1. junction between GaAs0.25P0.75 and In0.0625Al0.75Ga0.1875As0.8125P0.1875, strained to GaAs (001): ML-HSE06 + spin-orbit coupling (remark: this method failed a lab check) Ec(second layer) - Ec(first layer) 0.02 eV
2. ErAu on Ge(110): ML-r2SCAN with HSE06 band edges (remark: this method failed a lab check; 4f levels left out) n-type barrier height 0.49 eV
3. P-4m2 Ga2AsP(001) [zincblende (100)] on F-43m BN(100), fit 2: ML-r2SCAN+rVV10 with HSE06 band edges Ev(film) - Ev(substrate) 1.37 eV
4. Sc2Ta4Sn3B3 in C2/c: ML-r2SCAN Drude plasma frequency 3.15 eV